A fitted model's guesses for materials that may not exist:

ML-r2SCAN predicts that Ca5Sn2Bi (space group I4/mcm) has a Poisson ratio of 0.20.
ML-r2SCAN gives Ti32V21Co3 (space group P-4m2) a Poisson ratio of 0.36.
ML-r2SCAN predicts that Cr8AgSi2 (space group Immm) has a Poisson ratio of 0.18.
ML-r2SCAN gives In2CoPdN (space group P4/mmm) a Poisson ratio of 0.32.
ML-r2SCAN+rVV10 gives ordered Ba0.2Ca0.8Se (space group C2/m) a Poisson ratio of 0.23.
ML-r2SCAN predicts that TiTaIr6 (space group P4/mmm) has a Poisson ratio of 0.24.
ML-r2SCAN predicts that Ti9Fe6Si2N2 (space group I4/mmm) has a Poisson ratio of 0.23.
ML-r2SCAN gives AcRuAsO (space group R-3m) a Poisson ratio of 0.30.
ML-r2SCAN predicts that BeSnSb2 (space group R3m) has a Poisson ratio of 0.25.
ML-r2SCAN gives Y6Ag5Sn (space group Immm) a Poisson ratio of 0.32.
ML-r2SCAN+rVV10 gives Ag2HgSnS4 (space group I-42m) a Poisson ratio of 0.40.
ML-r2SCAN predicts that Ti3In11Ni42Pd8 (space group P4/mmm) has a Poisson ratio of 0.32.